A fitted model's guesses for known or invented materials:

crystal	space group	system	functional	remark	result
monoclinic Sc₂Zr₂O₇	C2/m	interstitial Sc, growth conditions most conducive to defect formation	ML-r2SCAN with HSE06 band edges	further charges may be stable	defect formation energy with E_F halfway between the VBM and CBM -1.5 eV
tetragonal Mg₄As₂O	I4/mmm	N interstitial, growth conditions most conducive to defect formation	ML-r2SCAN with HSE06 band edges	further charges may be stable	defect formation energy with E_F halfway between the VBM and CBM 2.7 eV
rhombohedral Zn₂SeS	R3m	Cu replacing Zn, growth conditions most conducive to defect formation	ML-r2SCAN with HSE06 band edges	further charges may be stable	defect formation energy with E_F halfway between the VBM and CBM 0.0 eV
rhombohedral MoNOF₇	R3m	Cl replacing F, growth conditions most conducive to defect formation	ML-r2SCAN+rVV10 with HSE06 band edges	further charges may be stable	defect formation energy with E_F halfway between the VBM and CBM 1.1 eV
tetragonal Al₄C₂SeS	I4̄	Rh replacing Al, growth conditions most conducive to defect formation	ML-r2SCAN with HSE06 band edges	further charges may be stable	defect formation energy with E_F halfway between the VBM and CBM 4.1 eV
orthorhombic P₄Se₅	Pna2₁	P vacancy, growth conditions most conducive to defect formation	ML-r2SCAN+rVV10 with HSE06 band edges	further charges may be stable	defect formation energy with E_F halfway between the VBM and CBM 1.2 eV
tetragonal Cs₂CaMgAs₂	P4̄m2	Te replacing As, growth conditions most conducive to defect formation	ML-r2SCAN+rVV10 with HSE06 band edges	further charges may be stable	defect formation energy with E_F halfway between the VBM and CBM 0.2 eV
orthorhombic PtGeSe	Pca2₁	Cl replacing Se, growth conditions most conducive to defect formation	ML-r2SCAN with HSE06 band edges	further charges may be stable	defect formation energy with E_F halfway between the VBM and CBM 0.4 eV
AlN	F-43m	Be on Al's site	an ML model of the study of a defect (r2SCAN, against HSE06's band edges, with one trapped carrier's self-interaction removed)	further charges may be stable	defect formation energy at mid-gap under the most favorable growth conditions 1.7 eV
orthorhombic ScMoSbO₆	Pbca	Mo-on-Sb antisite defect, growth conditions most conducive to defect formation	ML-r2SCAN with HSE06 band edges	further charges may be stable	defect formation energy with E_F halfway between the VBM and CBM 1.0 eV
Ag3Ge5P6	I-43m	interstitial H	an ML model of the study of a defect (r2SCAN, against HSE06's band edges)	further charges may be stable	defect formation energy at mid-gap under the most favorable growth conditions 1.5 eV
KH	Fm-3m	interstitial Y, in the growth that favours it most	ML-r2SCAN with HSE06 band edges	further charges may be stable	defect formation energy with E_F halfway between the VBM and CBM 2.6 eV
stibiocolumbite (NbSbO₄)	-	Cr replacing Nb, growth conditions most conducive to defect formation	ML-r2SCAN with HSE06 band edges	further charges may be stable	defect formation energy with E_F halfway between the VBM and CBM 0.2 eV
cubic Ga₈SbAs₇	F4̄3m	H interstitial, growth conditions most conducive to defect formation	ML-r2SCAN with HSE06 band edges	further charges may be stable	defect formation energy with E_F halfway between the VBM and CBM 2.0 eV
triclinic CuGe₁₂Si₁₆P₃	P1	N interstitial	an ML model of the study of a defect (r2SCAN, against HSE06's band edges)	further charges may be stable	defect formation energy at mid-gap under the most favorable growth conditions 2.9 eV
triclinic Bi₂₅InO₃₉	P1	interstitial In, growth conditions most conducive to defect formation	ML-r2SCAN with HSE06 band edges	further charges may be stable	defect formation energy with E_F halfway between the VBM and CBM 1.7 eV